Estimated by a model fitted to DFT

Calculations on P63/mmc CrSb(10-10) on P4/mmm MnAl(001) with ML-predicted r²SCAN+rVV10 yield a work of separation of 2.6 J/m².
Calculations on fcc Rh(100) with a cubic LaPt2(100) overlayer with ML-predicted r²SCAN+rVV10 yield a work of separation of 4.04 J/m².
With ML-predicted r²SCAN+rVV10, we obtain for monoclinic As2Te3(100) with an orthorhombic PtGe2(010) overlayer (remark: this method failed a lab check: work of separation) a work of separation of 0.51 J/m².
Calculations on Fm-3m LiF(100) on Pnma SrSnO3(010) with ML-predicted r²SCAN+rVV10 yield a work of separation of 1.22 J/m².